According to ML-DFT-r2SCAN, Zr<sub>2</sub>TaGe<sub>3</sub> in C2/m has a resistivity at 300 K of 40 μΩ cm.
According to ML-DFT-r2SCAN, Y<sub>24</sub>Hf<sub>2</sub>Mg<sub>2</sub>SnPt<sub>3</sub> in P3m1 has a resistivity at 300 K of 231 μΩ cm.
According to ML-DFT-r2SCAN, GdYB<sub>24</sub> in Fm-3m has a resistivity at 300 K of 15 μΩ cm.
According to ML-DFT-r2SCAN, Zn<sub>3</sub>Sn in Cmmm has a resistivity at 300 K of 9 μΩ cm.
At the ML-DFT-r2SCAN level, Ta<sub>2</sub>Nb<sub>2</sub>V<sub>7</sub>Hf in I4mm shows a resistivity at 300 K of 81 μΩ cm.
According to ML-DFT-r2SCAN, Sr<sub>2</sub>Al<sub>2</sub>Cu<sub>2</sub>Ir in Pm-3m has a resistivity at 300 K of 24 μΩ cm.
According to ML-DFT-r2SCAN, Hf<sub>3</sub>InN in Cmcm has a resistivity at 300 K of 30 μΩ cm.
According to ML-DFT-r2SCAN, Ce<sub>3</sub>NS<sub>3</sub> in Pnma has a resistivity at 300 K of 99 μΩ cm.
At the ML-PBEsol + SOC level, Pt<sub>2</sub>MnIn in I-42d shows a resistivity at 300 K of 17 μΩ cm.
At the ML-DFT-r2SCAN level, La<sub>3</sub>Au<sub>8</sub>Sn<sub>3</sub> in C2/m shows a resistivity at 300 K of 74 μΩ cm.
At the ML-DFT-r2SCAN level, Tb<sub>2</sub>MgNi<sub>6</sub>Ga<sub>9</sub> in P6/mmm shows a resistivity at 300 K of 20 μΩ cm.
According to ML-DFT-PBEsol, ZnZr<sub>3</sub>N<sub>4</sub> in Pm-3m has a resistivity at 300 K of 21 μΩ cm.
According to ML-DFT-r2SCAN, Sc<sub>8</sub>P<sub>4</sub>Rh<sub>3</sub>S<sub>9</sub> in C2/m has a resistivity at 300 K of 90 μΩ cm.
According to ML-DFT-r2SCAN, Sr<sub>6</sub>Cu<sub>23</sub>C in Fm-3m has a resistivity at 300 K of 24 μΩ cm.
According to ML-DFT-r2SCAN, Ta<sub>3</sub>In in P6<sub>3</sub>/mmc has a resistivity at 300 K of 68 μΩ cm.
According to ML-DFT-r2SCAN, Rb<sub>2</sub>NaAg<sub>9</sub>Li<sub>6</sub> in P6/mmm has a resistivity at 300 K of 15 μΩ cm.
According to ML-DFT-r2SCAN, Mn<sub>2</sub>FeIr<sub>9</sub> in P4/mmm has a resistivity at 300 K of 23 μΩ cm.
At the ML-DFT-r2SCAN level, V2Ru2Ge in R-3m shows a resistivity at 300 K of 18 μΩ cm.
At the ML-DFT-r2SCAN level, Zr<sub>3</sub>Ti<sub>3</sub>NbV in Fm-3m shows a resistivity at 300 K of 142 μΩ cm.
According to ML-DFT-r2SCAN, NbVTe<sub>4</sub> in P4/nbm has a resistivity at 300 K of 151 μΩ cm.
At the ML-DFT-r2SCAN level, LuTiB2 in P4/mmm shows a resistivity at 300 K of 26 μΩ cm.
According to ML-DFT-r2SCAN, Nd7ScBi21Sb3 in F-43m has a resistivity at 300 K of 83 μΩ cm.
According to ML-DFT-r2SCAN, Li2PtIn in F-43m has a resistivity at 300 K of 9 μΩ cm.
At the ML-DFT-PBEsol level, La<sub>4</sub>GaNTe in Pmm2 shows a resistivity at 300 K of 131 μΩ cm.